A fitted model's guesses for possibly hypothetical materials (not simulated directly):

With ML-r2SCAN, we obtain for K₂TaNbO₆ (space group R3m) a hole effective mass of 2.34 m0.
Calculations on MgRu₅P (space group P4/mmm) with ML-PBEsol with spin–orbit coupling yield a room-temperature resistivity of 31.5 μΩ cm.
Calculations on crystalline Hf₃PtC₄/HfSiO₄ with ML-r2SCAN (remark: a learned potential made the glass; this method failed a lab check) yield an EWF of 4.59 eV.
Calculations on non-crystalline Ge₀.₁₂Sb₀.₃₃Se₀.₅₅ with ML-r2SCAN (remark: a learned potential made the glass) yield an ε(0) of 22.1.
Calculations on CaMgMo₃O₈ (space group P6̄m2) with ML-HSE06 yield an estimated band gap Eg of 2.37 eV.
Calculations on Mo3Sn on amorphous Al2O3 with ML-r2SCAN (remark: a learned potential made the glass) yield a work of separation W_sep without relaxation of 0.70 J m⁻².
Calculations on a neutral Ag-site vacancy (V_Ag) in pavonite (AgBi₃S₅) (Ag-rich regime) with ML-r2SCAN+rVV10 yield a formation energy of 0.57 eV.
Calculations on Be3V2Cl3F13 (space group P21/c) with ML-r2SCAN+rVV10 yield a me* of 23.0 m0.
With ML-r2SCAN, we obtain for Cu₄NpO₅ (space group I4) an estimated band gap Eg of 0.65 eV.
With ML-HSE06 with spin–orbit coupling, we obtain for an AlSb/InAlAs (In fraction 0.5) heterostructure grown on GaSb(001) (remark: this method failed a lab check) a valence band offset of the first layer with respect to the second layer of 0.32 eV.
Calculations on Zr3GeO8 (space group I-42m) with ML-r2SCAN yield an electronic dielectric permittivity εel (r2SCAN meta-GGA) of 4.79.
With ML-r2SCAN, we obtain for a neutral O-site vacancy (V_O) in Sm₆MoO₁₂ (space group R3̄) (O-rich regime) a formation energy of 4.62 eV.
Calculations on Ca₆Ce₄HfTiN₁₂ (space group P1̄) with ML-r2SCAN yield a hole effective mass of 1.52 m0.
Calculations on Ca₂Cd₃BrCl₂F₇ (space group P2/c) with ML-r2SCAN+rVV10 yield an enthalpy of formation of -2.85 eV/atom.
With ML-r2SCAN, we obtain for Al alloyed with Pt (T = 900 K) an intergranular segregation free energy of -0.55 eV.
Calculations on dilute-limit Cu incorporation in bcc Ga (space group Im3̄m) with ML-r2SCAN yield an impurity solution energy relative to its pure element of 0.14 eV.